# Estimates from a network trained on simulations for materials that may not exist (not simulated directly)

[ML-r2SCAN] Ca4Ga9Sn2PtAu (P4mm): free-carrier plasma frequency = 4.27 eV
[ML-r2SCAN] Ca2Pd4Si3P (P4mm): free-carrier plasma frequency = 4.89 eV
[ML-r2SCAN] Te3TiY (P21, no. 4): free-carrier plasma frequency = 0.61 eV
[ML-r2SCAN] YPdZn2 (Cmcm): free-carrier plasma frequency = 4.53 eV
[ML-r2SCAN] Fe3Sn7 (P222, no. 16): free-carrier plasma frequency = 2.25 eV
[ML-r2SCAN+rVV10] Cu3Nb2N3S (Cmcm): free-carrier plasma frequency = 2.38 eV
[ML-r2SCAN] In2Lu (Cmmm, no. 65): free-carrier plasma frequency = 4.93 eV
[ML-r2SCAN, from the Fermi surface] AlSn6Pd (I4/mmm): mean intraband plasma frequency = 6.71 eV
[ML-r2SCAN] Au6AlGe2 (C2/m): free-carrier plasma frequency = 5.56 eV
[ML-r2SCAN+rVV10] AsFRa (C2/m, no. 12): free-carrier plasma frequency = 2.12 eV
[ML-r2SCAN] Mg2RhTi (I4/mmm, no. 139): free-carrier plasma frequency = 3.31 eV
[ML-r2SCAN] Ca3AlZn2Ge (Pmmm): free-carrier plasma frequency = 3.56 eV
[ML-r2SCAN] GaHf2 (Cmmm, no. 65): free-carrier plasma frequency = 3.90 eV
[ML-r2SCAN] InPd8Pt3 (R3m, no. 160): free-carrier plasma frequency = 4.52 eV
[ML-r2SCAN] Ni9Ta2Zn (P4/mmm, no. 123): free-carrier plasma frequency = 2.05 eV
[ML-r2SCAN] In3Mg4 (P63/m, no. 176): free-carrier plasma frequency = 6.57 eV
[ML-r2SCAN] CoPrSn2 (P21/m, no. 11): free-carrier plasma frequency = 2.30 eV
[ML-r2SCAN] CaRu5Ti4 (P4/mmm, no. 123): free-carrier plasma frequency = 4.51 eV
[ML-r2SCAN] Al6Pd4Sr (P-6m2, no. 187): free-carrier plasma frequency = 5.10 eV
[ML-r2SCAN] Ni2PtSn6 (P-31m, no. 162): free-carrier plasma frequency = 4.97 eV
[ML-r2SCAN, from the Fermi surface] CsTe3Y2 (I4/mmm, no. 139): mean intraband plasma frequency = 2.86 eV
[ML-r2SCAN] Co2FeInMg5Sr6 (Cmmm, no. 65): free-carrier plasma frequency = 2.17 eV
[ML-r2SCAN] Pd2MnSb (Fm-3m): free-carrier plasma frequency = 5.52 eV
[ML-r2SCAN] Ir3La2PtSn4 (P-4m2, no. 115): free-carrier plasma frequency = 3.74 eV